Estimates, from a fitted model

Columns: ML-estimated elastic constant C12 [GPa]; ML-estimated thermal conductivity κ [W/(m K)]; ML-estimated volume per atom [Å³]; ML-estimated bulk modulus [gigapascals]; ML-estimated formation energy [eV/atom]
Fe0.9977I0.0023 = 132 82 11.8 162 0.00
Rb2LiBiCl6 = 12.2 0.438 29 20.0 -1.7
AlMn2Si2 = 107 10.3 12.8 134 -0.32
Al1.386Ti3Cd0.12Fe0.47Ga0.594Mn2.43O12 = 140 2.54 10.7 174 -2.8
AsNi2Sb2Y = 73 15.5 19.1 102 -0.67
Pb0.4Cd0.6F2 = 56 1.35 14.8 76 -2.4
TaFeMo (Im-3m, No. 229) = 156 14.7 14.8 244 -0.12
TbAu9Zn4Ge6 (P42/nmc, No. 137) = 85 14.1 17.8 108 -0.21
Ca4TiRu3O12 (R-3m, No. 166) = 124 2.43 11.5 181 -2.4
Ti1.1Ir0.9 = 155 11.3 15.1 236 -0.79
Fe0.49Ni0.51 = 106 145 11.4 175 -0.06
DySe = 20.0 20.8 23 84 -2.1
MgDy7Ni12Fe4 = 83 11.1 16.0 111 -0.34
Pt3.65Rh2.35 = 215 86 14.5 273 0.00
La2Cd3F12 = 60 1.40 13.6 83 -3.3
SnTa = 93 11.0 22 124 -0.14
TiCoPd = 141 16.8 13.8 179 -0.46
Ti0.85P0.15 (P63/mmc, No. 194) = 91 5.3 16.3 129 -0.49
Rb2KScI6 = 8.3 0.54 44 11.9 -1.6
RbIn6Si6BrO24 = 83 2.84 13.3 120 -2.4
SrMnCl6 = 14.5 1.04 25 22.7 -1.7
Fe0.4Mn0.6 = 78 13.0 12.2 121 -0.04
K9Ca6N7 = 19.4 2.64 22 43.3 -0.40
Pd3C = 157 18.9 12.7 177 0.04